Machine-learning estimates, not calculations

P4/mbm Hf3Ge2(110) on P-6m2 LiPd(0001) by ML-predicted r²SCAN+rVV10 => work of separation 3.86 J/m²
film of ZnS (110) (F-43m) on Y<sub>2</sub>MoO<sub>6</sub> (110) (C2/c) by ML-predicted r²SCAN+rVV10 => work of separation 0.37 J/m²
film of Nb<sub>2</sub>Se<sub>3</sub> (10-1) (P2<sub>1</sub>/m) on NbGa<sub>3</sub> (101) (I4/mmm) by ML-predicted r²SCAN+rVV10 => work of separation 1.04 J/m²
film of Ta (110) (Im-3m) on PtGe (101) (Pnma) by ML-predicted r²SCAN+rVV10 => work of separation 4.3 J/m²
C2/m Zn2V2O7(110) on C2/c LaNbO4(22-1) by ML-predicted r²SCAN+rVV10 => work of separation 1.65 J/m²
film of Zr<sub>3</sub>Te (110) (I-4) on LiBr (100) (Fm-3m) by ML-predicted r²SCAN+rVV10 (remark: this method failed a lab check: work of separation) => work of separation 0.76 J/m²
film of NiSb<sub>2</sub> (010) (Pnnm) on TaNi<sub>3</sub> (010) (Pmmn) by ML-predicted r²SCAN+rVV10 => work of separation 2.9 J/m²
film of NbSi<sub>2</sub> (10-10) (P6<sub>2</sub>22) on ZrTe (10-10) (P-6m2) by ML-predicted r²SCAN+rVV10 => work of separation 1.38 J/m²